A fitted model's guesses for real and hypothetical materials

Q: What does ML-r²SCAN give for Ta3Ru2 (P4/nmm)?
A: The intraband plasma frequency is 4.25 eV.

Q: What does ML-r²SCAN give for CaPdCu (Imma)?
A: The intraband plasma frequency is 4.26 eV.

Task: estimate the ML-r²SCAN result for Ti6Sn2N (Fm-3m).
Answer: intraband plasma frequency 1.83 eV

Task: estimate the ML-r²SCAN result for CaPd2Sb2 (I4/mmm).
Answer: intraband plasma frequency 4.91 eV

Q: What does ML-r²SCAN give for Y5Pt2Cu (I4/mcm)?
A: The intraband plasma frequency is 2.23 eV.

Q: What does ML-r²SCAN give for BaSrCuGe3 (Fmmm)?
A: The intraband plasma frequency is 1.44 eV.

Q: What does ML-r²SCAN give for NiPdGa (P4/nmm)?
A: The intraband plasma frequency is 5.17 eV.

Task: estimate the ML-r²SCAN result for Ca3La3Zn2Si6Sn4 (P-31m).
Answer: intraband plasma frequency 2.81 eV